- R-3 ZnPdF6(01-12) on R-3m Ba3P2O8(0001): ML-r2SCAN+rVV10 with HSE06 band edges valence-band edge of ZnPdF6 above that of Ba3P2O8 -2.71 eV
- F-43m GaSb(110) on P42/mnm SnO2(101): ML-r2SCAN+rVV10 with HSE06 band edges valence-band edge of GaSb above that of SnO2 2.99 eV
- F-43m InAs(110) on I-42d CuInTe2(001): ML-r2SCAN+rVV10 with HSE06 band edges valence-band edge of InAs above that of CuInTe2 -0.33 eV
- P213 FeSi(100) on Fm-3m RbH(100): ML-r2SCAN+rVV10 with HSE06 band edges valence-band edge of FeSi above that of RbH 2.27 eV
- Fd-3m La2Zr2O7(110) on Cmc21 BaMgF4(010): ML-r2SCAN+rVV10 with HSE06 band edges valence-band edge of La2Zr2O7 above that of BaMgF4 3.24 eV
- R-3m SrCN2(01-12) on F-43m BeSe(110): ML-r2SCAN+rVV10 with HSE06 band edges valence-band edge of SrCN2 above that of BeSe -1.52 eV
- Fm-3m CdF2(111) on F-43m AlSb(110), coincidence cell 2: ML-r2SCAN+rVV10 with HSE06 band edges valence-band edge of CdF2 above that of AlSb -4.68 eV
- P63/m Si3N4(10-10) on C2/m MnPS3(001): ML-r2SCAN+rVV10 with HSE06 band edges valence-band edge of Si3N4 above that of MnPS3 0.21 eV
- P21/c XeF3(010) on Pbcn BiVO4(010): ML-r2SCAN+rVV10 with HSE06 band edges valence-band edge of XeF3 above that of BiVO4 -1.24 eV
- Fm-3m RbCl(100) on Cmce Bi2TeO6(010): ML-r2SCAN+rVV10 with HSE06 band edges valence-band edge of RbCl above that of Bi2TeO6 -0.82 eV
- P42/mmc PtS(101) on Fd-3m Ge(111): ML-r2SCAN+rVV10 with HSE06 band edges valence-band edge of PtS above that of Ge -0.75 eV
- Fm-3m TbN(100) on C2/c Ba2ZnO3(001): ML-r2SCAN+rVV10 with HSE06 band edges (remark: 4f levels left out) valence-band edge of TbN above that of Ba2ZnO3 2.40 eV
- Pnma NaMgF3(010) on P4/nmm SnO(001): ML-r2SCAN+rVV10 with HSE06 band edges valence-band edge of NaMgF3 above that of SnO -5.41 eV
- P4/nmm LaOBr(001) on P21/c TaON(100): ML-r2SCAN+rVV10 with HSE06 band edges valence-band edge of LaOBr above that of TaON -0.31 eV
- P63/m Si3N4(10-10) on Fm-3m CdF2(111): ML-r2SCAN+rVV10 with HSE06 band edges valence-band edge of Si3N4 above that of CdF2 3.24 eV
- Pmc21 AlGaN2(010) [wurtzite (10-10)] on P-3m1 CaZn2P2(10-11): ML-r2SCAN+rVV10 with HSE06 band edges valence-band edge of AlGaN2 above that of CaZn2P2 -2.10 eV
- P63/m Sr3GaN3(0001) on Cmcm Sr3Sn2O7(100): ML-r2SCAN+rVV10 with HSE06 band edges valence-band edge of Sr3GaN3 above that of Sr3Sn2O7 2.04 eV
- R-3m LiRhO2(10-14) on F-43m BeTe(110): ML-r2SCAN+rVV10 with HSE06 band edges valence-band edge of LiRhO2 above that of BeTe -0.88 eV
- R-3m Bi2Te3(0001) on P4/mmm Ca3BN3(110): ML-r2SCAN+rVV10 with HSE06 band edges valence-band edge of Bi2Te3 above that of Ca3BN3 -0.88 eV
- R-3m Bi2Te2S(0001) on Fd-3m Si(110): ML-r2SCAN+rVV10 with HSE06 band edges valence-band edge of Bi2Te2S above that of Si -0.19 eV
- I4/mmm Ba3In2O6(001) on Pna21 CdP2(010): ML-r2SCAN+rVV10 with HSE06 band edges valence-band edge of Ba3In2O6 above that of CdP2 -1.57 eV
- C2/c LaNbO4(110) on C2/c BiVO4(010): ML-r2SCAN+rVV10 with HSE06 band edges valence-band edge of LaNbO4 above that of BiVO4 0.16 eV
- P63/mmc Sc2O2S(0001) on Pnma BaH2(001): ML-r2SCAN+rVV10 with HSE06 band edges valence-band edge of Sc2O2S above that of BaH2 0.04 eV
- I4/mmm Ba4As2O(001) on I-42d CuAlS2(110): ML-r2SCAN+rVV10 with HSE06 band edges valence-band edge of Ba4As2O above that of CuAlS2 1.34 eV
- Pmn21 Cu2CdGeS4(010) on P42/mnm MgF2(100): ML-r2SCAN+rVV10 with HSE06 band edges valence-band edge of Cu2CdGeS4 above that of MgF2 5.58 eV
- P63mc ZnO(0001)A on Pm-3m RbCaF3(100): ML-r2SCAN+rVV10 with HSE06 band edges valence-band edge of ZnO above that of RbCaF3 3.21 eV
- Fm-3m SrO(100) on R-3m NiCl2(0001): ML-r2SCAN+rVV10 with HSE06 band edges valence-band edge of SrO above that of NiCl2 2.15 eV
- Fm-3m SrF2(110) on C2/c Nb2O5(100): ML-r2SCAN+rVV10 with HSE06 band edges valence-band edge of SrF2 above that of Nb2O5 -1.81 eV
- R-3m Sr2NI(10-14) on Pnma YScO3(001): ML-r2SCAN+rVV10 with HSE06 band edges valence-band edge of Sr2NI above that of YScO3 1.93 eV
- Fddd RuGa2(001) on R-3m B6O(0001): ML-r2SCAN+rVV10 with HSE06 band edges valence-band edge of RuGa2 above that of B6O 2.45 eV
- Fm-3m NaCl(100) on P21/m ZrSe3(001), coincidence cell 2: ML-r2SCAN+rVV10 with HSE06 band edges valence-band edge of NaCl above that of ZrSe3 -1.83 eV
- P21/c LaTaO4(100) on R-3c Ga2O3(01-12): ML-r2SCAN+rVV10 with HSE06 band edges valence-band edge of LaTaO4 above that of Ga2O3 -0.18 eV